Machine-learning estimates, not calculations

Task: estimate the ML-hybrid DFT (HSE06) result for As on B's site next to K on B's site in BN in F-43m (remark: shallow levels aren't counted).
Answer: (+1/0) charge transition level above the VBM 1.55 eV

Task: estimate the estimated hybrid DFT (HSE06) result for the (V_Mo + Liᵢ) complex in 2H-MoS₂ in P6₃/mmc.
Answer: Eb (> 0 is attractive) for neutral defects 2.05 eV

Q: What does ML-predicted hybrid DFT (HSE06) give for Ag on Ga's site next to Re on Zn's site in InGaZnO4 in P2/m (an ordered alloy)?
A: The Eb (> 0 is attractive) for Ag_Ga⁻² + Re_Zn⁺³ → (Ag_Ga–Re_Zn)⁺¹ is 2.09 eV.

Q: What does ML-estimated hybrid DFT (HSE06) give for the (Ga_Sc + Te_O) complex in cubic Sc₂O₃?
A: The Eb (> 0 is attractive) for Ga_Sc⁻² + Te_O⁰ → (Ga_Sc–Te_O)⁻² is 1.31 eV.

Task: estimate the estimated DFT (r2SCAN) result for interstitial Ga diffusion in ZnSe (q = +3).
Answer: migration barrier 1.29 eV

Task: estimate the ML-predicted hybrid DFT (HSE06) result for H in an interstitial position paired with vanadium in an interstitial position in 3C-SiC in F4̄3m.
Answer: Eb (> 0 is attractive) for neutral defects 2.33 eV

Task: estimate the ML-DFT (r2SCAN) result for diffusion of O-site As via O vacancies in ZnO (q = -1).
Answer: migration barrier 2.77 eV

Task: estimate the surrogate hybrid DFT (HSE06) result for the (Ge_Cd + Y_Cd) complex in CdTe.
Answer: Eb (> 0 is attractive) for Ge_Cd⁺² + Y_Cd⁺¹ → (Ge_Cd–Y_Cd)⁺³ -0.46 eV

Task: estimate the ML-predicted hybrid DFT (HSE06) result for the (Ga_O + P_Si) complex in zircon-type HfSiO₄ (remark: shallow levels aren't counted).
Answer: (-2/-4) charge transition level above the VBM 6.49 eV

Task: estimate the ML-estimated hybrid DFT (HSE06) result for K on B's site next to Si on As's site in cubic BAs in F-43m (remark: shallow levels aren't counted).
Answer: (+1/0) charge transition level above the VBM 0.05 eV

Q: What does surrogate DFT (r2SCAN) give for interstitial As diffusion in hexagonal WSe₂ in P6₃/mmc (bulk 2H, q = 0)?
A: The migration barrier is 0.9 eV.

Q: What does ML-hybrid DFT (HSE06) give for the (Si_O + Zn_Ga) complex in β-Ga₂O₃ in C2/m?
A: The Eb (> 0 is attractive) for neutral defects is 2.11 eV.

Task: estimate the ML-hybrid DFT (HSE06) result for Au on Si's site next to interstitial N in zinc-blende SiGe in F-43m (an ordered alloy) (remark: shallow levels aren't counted).
Answer: (-1/-2) charge transition level below the CBM 0.22 eV

Q: What does ML-hybrid DFT (HSE06) give for the (C_Ga + In_Ga) complex in GaAs?
A: The Eb (> 0 is attractive) for neutral defects is 0.16 eV.

Q: What does surrogate hybrid DFT (HSE06) give for the (Nb_Zr + Niᵢ) complex in monoclinic ZrO₂ (remark: shallow levels aren't counted)?
A: The (-1/-2) charge transition level above the VBM is 5.16 eV.

Task: estimate the ML-estimated hybrid DFT (HSE06) result for the (I_N + Feᵢ) complex in GaN.
Answer: Eb (> 0 is attractive) for I_N⁺² + Feᵢ⁺¹ → (I_N–Feᵢ)⁺³ -1.03 eV

Task: estimate the estimated DFT (r2SCAN) result for interstitial Lu diffusion in InP (q = +1).
Answer: migration barrier 1.23 eV

Task: estimate the ML-estimated hybrid DFT (HSE06) result for the (Cuᵢ + Naᵢ) complex in cubic Y₂O₃ (remark: shallow levels aren't counted).
Answer: (+2/0) charge transition level below the CBM 1.19 eV

Q: What does ML-estimated hybrid DFT (HSE06) give for the (P_Si + Cuᵢ) complex in Si?
A: The Eb (> 0 is attractive) for P_Si⁺¹ + Cuᵢ⁺¹ → (P_Si–Cuᵢ)⁺² is -0.46 eV.

Task: estimate the surrogate hybrid DFT (HSE06) result for interstitial Sn diffusion in GaP (q = +2).
Answer: migration barrier 1.4 eV

Q: What does estimated hybrid DFT (HSE06) give for the (Mn_Al + V_O) complex in α-Al₂O₃?
A: The Eb (> 0 is attractive) for Mn_Al⁰ + V_O⁺¹ → (Mn_Al–V_O)⁺¹ is 1.76 eV.

Q: What does ML-hybrid DFT (HSE06) give for interstitial Mo diffusion in AlN (q = +1)?
A: The migration barrier is 2.03 eV.

Task: estimate the ML-hybrid DFT (HSE06) result for Mn on Mg's site next to Zn on Mg's site in MgO in Fm-3m.
Answer: Eb (> 0 is attractive) for Mn_Mg⁻¹ + Zn_Mg⁻¹ → (Mn_Mg–Zn_Mg)⁻² 0.15 eV

Task: estimate the ML-estimated DFT (r2SCAN) result for interstitial Ga diffusion in cubic C in Fd3̄m (diamond-cubic, q = +3).
Answer: migration barrier 2.29 eV